ML estimates for possibly hypothetical materials.

monoclinic RaLa2PtO6 in #14
functional: ML-DFT-r2SCAN
predicted band gap: 2.5 eV

amorphous Si66Sc34 oxynitride with 29% N
functional: ML-DFT-r2SCAN
remark: a learned potential made the glass
static dielectric constant: 10

Pr2VO2 in I4/mmm, (103) surface
functional: ML-DFT-r2SCAN
surface energy: 1.0 J/m²

SiO2/HfO2 (amorphous, oxide dipole layer with Pm/Sc = 75/25)
functional: ML-DFT-r2SCAN
remark: a learned potential made the glass; this method failed a lab check; the HfO2 is largely crystalline
threshold shift: -0.47 V

Ti(0001)/NaCl(001) stack
functional: ML-r2SCAN+rVV10 with HSE06 band edges
electron barrier: 1.4 eV

amorphous W-Co-Ga alloy (36 at.% Co and 16 at.% Ga, balance W)
functional: ML-DFT-r2SCAN
remark: a learned potential made the glass
formation energy: 0.3 eV/atom

cubic La2Zr2O7(110)/hexagonal MoSe2(0001), lattice match 2
functional: ML-r2SCAN+rVV10
remark: this method failed a lab check
work of separation: 0.3 J/m²

Ge1−xSnx (x = 0.09375)/ZnS1−xSex (x = 0.3125) heterostructure (substrate: GaAs(001))
functional: ML-HSE06 with spin–orbit coupling
remark: this method failed a lab check
electron barrier from the first layer into the second: 0.2 eV

Gd6BiSe3O4F7 in P-1, at 300 K
functional: ML-DFT-r2SCAN
isotopically pure lattice thermal conductivity: 1.8 W/(m K)

Ce(001)/SnO2(101) stack
functional: ML-r2SCAN+rVV10 with HSE06 band edges
electron barrier: -0.5 eV

hexagonal AgTaO2 in #194
functional: ML-HSE06, on the structure from r2SCANh
electronic permittivity in HSE06: 10

orthorhombic CrSeO6 in #29, at a temperature of 300 K
functional: ML-DFT-r2SCAN
isotopically pure lattice thermal conductivity: 2.9 W/(m K)